Neural-network predictions for materials that may not exist (not first-principles results).

At the ML-r²SCANh level, orthorhombic Li2WO4·H2O (Ama2, orthorhombic) shows an ion-clamped dielectric constant of 2.4. At the ML-r²SCAN level, triclinic CdAl3PbTe5 (P-1, triclinic) shows an ε∞ (r2SCAN) of 7.9. At the ML-r²SCAN level, CdScIO6 (P-31c) shows an ion-clamped dielectric constant of 3.9. At the ML-HSE level, rhombohedral Li3InO3 (R-3, rhombohedral) shows an ion-clamped dielectric constant of 3.2.